Approximate values from a learned model for real and hypothetical materials (not calculations).

ML-r2SCAN+rVV10 with HSE06 band edges gives Pbcn AlTaO4(010) on P-3m1 SrMg2Bi2(0001) a valence-band edge of AlTaO₄ above that of SrMg₂Bi₂ of -4.70 eV.
ML-r2SCAN+rVV10 with HSE06 band edges predicts that R3m MoS2(0001) on Pnnm OsP2(010) has a valence-band edge of MoS₂ above that of OsP₂ of 0.51 eV.
ML-r2SCAN+rVV10 with HSE06 band edges predicts that a Pc Ag₂ZnSiS₄(010)/P4/ncc Sr₃SiO₅(101) heterostructure has a valence-band edge of Ag₂ZnSiS₄ above that of Sr₃SiO₅ of 0.73 eV.
ML-r2SCAN+rVV10 with HSE06 band edges predicts that Pm-3m K3OI(100) on F-43m TiCoSb(100) has a valence-band edge of K₃OI above that of TiCoSb of -1.61 eV.
ML-r2SCAN+rVV10 with HSE06 band edges predicts that a P4₂/mnm MgF₂(110)/Pn3̄m Cu₂O(110) heterostructure has a valence-band edge of MgF₂ above that of Cu₂O of -5.81 eV.
ML-r2SCAN+rVV10 with HSE06 band edges predicts that Fm-3m LiH(100) on Pnnm FeSe2(010) has a valence-band edge of LiH above that of FeSe₂ of -0.22 eV.
ML-r2SCAN+rVV10 with HSE06 band edges predicts that P21/c Ba3P14(010) on Fdd2 Sr3As4(110) has a valence-band edge of Ba₃P₁₄ above that of Sr₃As₄ of -1.02 eV.
ML-r2SCAN+rVV10 with HSE06 band edges gives a Pn3̄m Cu₂O(111)/I4/m Ba₂CaWO₆(101) heterostructure a valence-band edge of Cu₂O above that of Ba₂CaWO₆ of 1.51 eV.